These calculated values have been blurred a little, so none is exact

approximate HSE06 run on α-Al2O3, Y substituting for Al as a nearest neighbour of a single N atom replacing O (remark: the host may rearrange around N_O–Y_Al(+3)) finished: energy of the +3/+1 transition above the valence band top = 1.27 eV
approximate HSE06 run on monoclinic HfO2 [P21/c], C_O-H_i complex finished: E(-1/-3) − E_VBM = 5.14 eV
approximate HSE06 run on Hf0.5Zr0.5O2 in hafnia's polar orthorhombic form, with Hf and Zr in alternate (001) planes, N on the O sublattice as a nearest neighbour of Y on the Zr sublattice (remark: the host may rearrange around N_O–Y_Zr(+4); N_O–Y_Zr(+4) may not be converged) finished: transition level above valence band (+4/+3) = 1.7 eV
approximate HSE06 run on monoclinic ZrO2 [P21/c], Cl at an O site paired with interstitial O finished: position of the +1/-1 level above the VBM = 2.06 eV
approximate HSE06 run on wurtzite GaN, substitutional Be on the Ga sublattice finished: 0/-1 charge-state transition energy above the VBM = 0.28 eV